These calculated values have been blurred a little, so none is exact.

When an interfacial Be impurity occupying the Al, Ga or In site in the In0.5Al0.5P-on-In0.5Ga0.5P(001) heterostructure (at a coverage of 1.55 × 10¹⁴ atoms cm⁻²) is treated with approximate DFT-r2SCAN, the energy to transfer the dopant from the In0.5Al0.5P interior to the interface is about -0.15 eV.
The approximate DFT-HSE06 data give the (+/0) charge transition level above the VBM for Sn_Ga–Ca_Ga in GaN as about 0.2 eV.
Approximate DFT-HSE06 | Ti_Mg–B_Mg in MgO (remark: B_Mg–Ti_Mg can rearrange into a lower defect) | acceptor ionization energy (0/−) | 6.03 eV
In the case of V_Si–V_N in sinoite (Si2N2O) (remark: v_N–v_Si(-2) can rearrange into a lower defect; v_N–v_Si(-3) can rearrange into a lower defect; v_N–v_Si(-3) may not be converged; v_N–v_Si can rearrange into a lower defect), the (2−/3−) charge transition level above the VBM from approximate DFT-r2SCAN is about 2.8 eV.
Based on approximate DFT-r2SCAN, the energy to transfer the dopant from the In0.5Ga0.5P interior to the interface for an interfacial Cd impurity occupying the Al, Ga or In site in the In0.5Al0.5P-on-In0.5Ga0.5P(001) heterostructure (at a coverage of 0.78 × 10¹⁴ atoms cm⁻²) is estimated at about 0.00 eV.
Using approximate DFT-r2SCAN, we find that the impurity energy in bulk germanium relative to bulk silicon for substitutional In on Ge or Si sites at the Ge/Si(111) interface (at a coverage of 1.95 × 10¹⁴ atoms cm⁻²) is -0.46 eV.
Entry for Ti_Si–P_Si in beta-Si3N4 (#176) (remark: some electrons of P_Si–Ti_Si(-4) may be the host's own; P_Si–Ti_Si(-4) may not be converged; some electrons of P_Si–Ti_Si(-5) may be the host's own; P_Si–Ti_Si(-5) may not be converged): approximate DFT-HSE06 (4−/5−) charge transition level below the CBM = about 0.1 eV.
The approximate DFT-HSE06 value of the energy to transfer the dopant from the GaAs interior to the interface for the Mg-for-Al or Mg-for-Ga substitution at the heterointerface of AlAs on (001)-oriented GaAs (at a coverage of 1.56 × 10¹⁴ atoms cm⁻²) is about 0.01 eV.
If you need the ΔE_seg (bulk reference) for Al_Si at the a-Ni0.50Si0.50/Si contact (plane 2, site 3, 4 Si neighbours, sample 4), approximate HSE06 (Ansatz, unrelaxed) gives -0.26 eV.
In approximate DFT-r2SCAN, the upper-bound migration barrier for 3D percolation associated with K migration by the interstitial mechanism in HfZrO4 (Pc, ordered ferroelectric, charge +1) is about 2.78 eV.
Result for the Zn-for-Al or Zn-for-Ga substitution at the heterointerface of AlN on (0001)-oriented GaN (at a coverage of 2.85 × 10¹⁴ atoms cm⁻²), approximate DFT-r2SCAN level, substitutional impurity energy on the aluminum site in the bulk region of AlN, referenced to the principal interface site: 0.25 eV.
We report the approximate r2SCAN+rVV10 interface separation energy for P21/c SrNb2O6(010) on Fm-3m PbTe(110) as 0.36 J/m^2.
